crystal; space group; theory; total solar absorptance of an opaque surface [%]
UNi; Cmcm; ML-r2SCAN meta-GGA; 37.3
GaZrCu; P4/nmm; ML-r2SCAN meta-GGA; 45.1
Nb5Pd; Cmmm; ML-r2SCAN meta-GGA; 30.5
SrVNiGa2; P4/mmm; ML-r2SCAN meta-GGA; 50.3